{"formula": "CaAuBi intermetallic", "sg": "F-43m", "xc": "ML-r²SCAN, quasi-harmonic to first order", "r²SCAN orientation-averaged coefficient of linear thermal expansion at room temperature [×10⁻⁶ K⁻¹]": 16.5}